Rough figures, taken from calculations and perturbed at random.

Question: For C2/c SrGa$_{4}$O$_{7}$(100) deposited on Fdd2 PtF$_{4}$(010), what is the ΔE$_{c}$ (film relative to the substrate) in approximate r2SCAN+rVV10 with HSE06 band edges? Answer: about 0.27 eV.
For P-3m1 SnS2(0001) on P42/nmc HfO2(101), we find the approximate r2SCAN+rVV10 with HSE06 band edges ΔE$_{c}$ (film relative to the substrate) to be -3.9 eV.
Evaluating the ΔE$_{c}$ (film relative to the substrate) for P2$_{1}$2$_{1}$2$_{1}$ Ag$_{2}$GeO$_{3}$(001) deposited on P2$_{1}$/m Zn$_{3}$Mo$_{2}$O$_{9}$(10-2) with approximate r2SCAN+rVV10 with HSE06 band edges gives -1.6 eV.
The approximate r2SCAN+rVV10 with HSE06 band edges functional places the ΔE$_{c}$ (film relative to the substrate) for P-4m2 AlInAs$_{2}$(112) [zincblende (110)] deposited on I4/mmm CaO$_{2}$(001) at -1.68 eV.
For a system consisting of P-3m1 Hf2N2S(0001) on P63mc GaN(10-10), the approximate r2SCAN+rVV10 with HSE06 band edges ΔE$_{c}$ (film relative to the substrate) is about -0.42 eV.
[approximate r2SCAN+rVV10 with HSE06 band edges] The ΔE$_{c}$ (film relative to the substrate) for P-4m2 AlInAs$_{2}$(100) [zincblende (110)] deposited on P4mm PbTiO$_{3}$(100) is about 0.7 eV.
In approximate r2SCAN+rVV10 with HSE06 band edges, the ΔE$_{c}$ (film relative to the substrate) associated with F-43m GaSb(110) deposited on Pnma GeS(100) is -1.10 eV.
The approximate r2SCAN+rVV10 with HSE06 band edges number for the ΔE$_{c}$ (film relative to the substrate) of P63mc GaN(11-20) on Pnma LaInO3(110) is -0.15 eV.
In approximate r2SCAN+rVV10 with HSE06 band edges, the ΔE$_{c}$ (film relative to the substrate) associated with F-43m AlSb(110) deposited on Cmcm BaPdS$_{2}$(110) is 1.29 eV.
